Machine-learning estimates, not calculations

{"compound": "Ta₂AlC (0001) (P6₃/mmc) with a NiSi (001) (Pnma) overlayer", "method": "ML-r2SCAN+rVV10", "work of separation W_sep [J/m^2]": 4.5}
{"compound": "Sr₃P₂O₈ (011̄5) (R3̄m) with a Be (101̄1) (P6₃/mmc) overlayer", "method": "ML-r2SCAN+rVV10", "remark": "this method failed a lab check: work of separation", "work of separation W_sep [J/m^2]": 0.93}
{"compound": "Mo (110) (Im3̄m) with a Zr₃Te (101) (I4̄) overlayer", "method": "ML-r2SCAN+rVV10", "work of separation W_sep [J/m^2]": 3.38}
{"compound": "Ir (100) (Fm3̄m) with a ThTe (100) (Pm3̄m) overlayer", "method": "ML-r2SCAN+rVV10", "work of separation W_sep [J/m^2]": 6.24}
{"compound": "P42/mnm Ti2N(210) on Cmcm ScGe2(010)", "method": "ML-r2SCAN+rVV10", "work of separation W_sep [J/m^2]": 3.48}
{"compound": "Ti (0001) deposited on Ti-terminated Ti₃SiC₂ (0001)", "method": "ML-r2SCAN+rVV10", "remark": "this method has passed no lab check, and failed one on pairs that react", "work of separation W_sep [J/m^2]": 4.12}
{"compound": "RhF₃ (011̄2) (R3̄c) with a CdP₂ (010) (Pna2₁) overlayer", "method": "ML-r2SCAN+rVV10", "work of separation W_sep [J/m^2]": 1.3}
{"compound": "Ti₃InN (100) (Pm3̄m) with a CoSn₂ (101) (I4/mcm) overlayer", "method": "ML-r2SCAN+rVV10", "work of separation W_sep [J/m^2]": 2.37}